Machine-learning estimates, not calculations

Within surrogate HSE06, Br substituting for Ge paired with the Te_Ge substitutional defect at nearest-neighbour distance in germanium is found to have a binding energy (positive if they attract) (Br_Ge(0) + Te_Ge(+2) + 2 e⁻ → Br_Ge–Te_Ge(0)) of 1.54 eV.

The first-neighbour pair formed by Ca occupying one Ga site and C at an interstitial site in wurtzite GaN was studied in ML-HSE06, where its binding energy (positive if they attract) (between neutral defects) equals 2.47 eV.

Li on Mg's site next to Te on O's site in MgO (space group Fm-3m) was studied in estimated HSE06, where its neutral complex dissociation energy equals 2.51 eV.

Se occupying one O site and an extra Cl atom between lattice sites side by side in θ-Al2O3 was studied in ML-HSE06, where its binding energy (positive if they attract) (Se_O(0) + Cl_i(0) → Se_O–Cl_i(0)) equals 0.39 eV.

A complex of a Ga atom at an interstitial site and interstitial O in β-Ga2O3 (space group C2/m) was studied in ML-estimated HSE06, where its defect-pair binding energy for Ga_i(+3) + O_i(-2) → Ga_i–O_i(+1) equals 3.6 eV.

The first-neighbour pair formed by Na on the Si sublattice and a single Y atom replacing Si in beta-Si3N4 (space group P63/m) was studied in ML-HSE06, where its binding energy (positive if they attract) (Fermi level at the conduction band's bottom) equals -1.27 eV.

Within ML-HSE06, the B_Hf-Si_Hf pair in monoclinic HfO2 is found to have a charge-neutral pair binding energy of 1.04 eV.

Within ML-predicted HSE06, the first-neighbour pair formed by substitutional Sr on the Ti site and S at a site normally held by O in anatase TiO2 is found to have a defect-pair binding energy for S_O(+2) + Sr_Ti(-2) → S_O–Sr_Ti(0) of 0.77 eV.

Within ML-estimated DFT-HSE06, a defect pair of interstitial iron and interstitial vanadium in diamond cubic Si (space group Fd-3m, No. 227) is found to have an E_b (energy released on pairing) for E_F = E_v + E_g/2 of 0.49 eV.

Interstitial Ni beside a Zn atom occupying a Ga site in zinc-blende GaAs was studied in surrogate HSE06, where its binding energy (positive if they attract) (between neutral defects) equals 0.74 eV.

A Cd_In substitution paired with P replacing an O atom in c-In2O3 was studied in ML-predicted HSE06, where its complex binding energy, Cd_In(-1) + P_O(+3) → Cd_In–P_O(+2) equals 2.09 eV.

Within ML-HSE06, the Zn-on-C substitution and interstitial H side by side in 4H-SiC is found to have a complex binding energy with E_F at the valence band's top of 0.59 eV.

The first-neighbour pair formed by Be on the Al sublattice and one P atom in place of a host Al atom in wurtzite AlN (space group P63mc) was studied in ML-estimated HSE06, where its binding energy (positive if they attract) (Fermi level at the valence band's top) equals 0.2 eV.

Cr at an interstitial site immediately neighbouring the Te_S substitutional defect in 2H-MoS2 (space group P63/mmc) was studied in ML-estimated HSE06, where its equilibrium binding energy at the valence band's top equals 0.02 eV.

Within estimated HSE06, Hf on the Ge sublattice paired with Mg occupying one Ge site at nearest-neighbour distance in quartz-type GeO2 is found to have a neutral binding energy of 0.96 eV.

Sr on Ce's site next to interstitial C in ceria (CeO2) was studied in ML-estimated HSE06, where its complex binding energy for total charge +2 equals 1.8 eV.

Ga on Cd's site next to O on Te's site in zinc-blende CdTe (space group F-43m) was studied in estimated HSE06, where its binding energy (positive if they attract) (Ga_Cd(+1) + O_Te(0) + 2 e⁻ → Ga_Cd–O_Te(-1)) equals 0.07 eV.

Within surrogate HSE06, Li on Sn's site next to Ni on Sn's site in rutile SnO2 is found to have an energy gain upon Li_Sn(-3) + Ni_Sn(-1) → Li_Sn–Ni_Sn(-4) of -0.73 eV.

Within ML-predicted HSE06, Y on Si's site next to interstitial F in orthorhombic Si2N2O is found to have a binding energy for Y_Si(-1) + F_i(-1) → Y_Si–F_i(-2) of 0.16 eV.

Within ML-estimated HSE06, B in place of one Sc atom paired with an extra, interstitial F atom in bixbyite Sc2O3 is found to have a neutral-state association energy of 0.94 eV.

Within surrogate HSE06, the Fe_i defect and Be on the In sublattice on neighbouring sites in zinc-blende InP is found to have a binding energy (positive if they attract) (Fermi level at mid-gap) of 0.67 eV.

One F atom in place of a host O atom and a single Fe interstitial side by side in zincite (ZnO) was studied in ML-predicted HSE06, where its binding energy (positive if they attract) (F_O(+1) + Fe_i(0) → F_O–Fe_i(+1)) equals 0.04 eV.

Sr at a site normally held by Zr next to the Mn_i defect in HfZrO4 (space group Pc) (an ordered alloy) was studied in ML-predicted HSE06, where its stabilization energy of the pair in Sr_Zr(-2) + Mn_i(+4) → Sr_Zr–Mn_i(+2) equals 1.92 eV.

The Na_Zr-O_i complex in monoclinic ZrO2 was studied in ML-HSE06, where its stabilization energy of the pair in Na_Zr(-3) + O_i(-2) → Na_Zr–O_i(-5) equals -0.59 eV.

Within ML-HSE06, the C_O-P_O pair in wurtzite BeO (space group P63mc) is found to have a binding energy in the neutral charge state of 2.8 eV.

Within ML-predicted HSE06, a complex of a Br_Se substitution and phosphorus substituting for tungsten in 2H-WSe2 is found to have a binding energy at E_F = the conduction band's bottom of 0.68 eV.

Within estimated HSE06, Zr at a site normally held by Ga paired with a single La atom replacing Ga at nearest-neighbour distance in GaSb-I is found to have a binding energy for E_F pinned at mid-gap of 0.03 eV.

One Cu atom in an interstitial position and K at an interstitial site on neighbouring sites in α-quartz SiO2 was studied in ML-HSE06, where its neutral-state association energy equals 4.17 eV.

Zn on the In sublattice with the Si_In substitutional defect as its nearest neighbour in In0.5Ga0.5As, with In and Ga in alternate (001) planes (the real alloy is mostly random) was studied in estimated HSE06, where its Fermi-level-dependent binding energy at the valence band's top equals 0.25 eV.

Within ML-predicted HSE06, a single Ni interstitial paired with Sc occupying one W site at nearest-neighbour distance in bulk 2H-WS2 is found to have an association energy for Sc_W(-2) + Ni_i(+1) → Sc_W–Ni_i(-1) of 1.32 eV.

Ge substituting for Al directly beside the Fe-on-Al substitution in rhombohedral LaAlO3 was studied in estimated HSE06, where its binding energy (positive if they attract) (Fe_Al(-1) + Ge_Al(0) → Fe_Al–Ge_Al(-1)) equals 0.1 eV.